Values estimated by a neural network for possibly hypothetical materials

LaRhZn (Pnma)
functional: ML-r2SCAN
resistivity–mean free path product (ρλ): 19.3 ×10⁻¹⁶ Ω m²

Sr2Ag4BiAs3 (P-4m2)
functional: ML-r2SCAN
resistivity–mean free path product (ρλ): 26.2 ×10⁻¹⁶ Ω m²

ZnAgGe2 (P63/mmc)
functional: ML-r2SCAN
resistivity–mean free path product (ρλ): 12.0 ×10⁻¹⁶ Ω m²

Y4Zr3Ga4Ru5Rh4 (C2/m)
functional: ML-r2SCAN
resistivity–mean free path product (ρλ): 22.5 ×10⁻¹⁶ Ω m²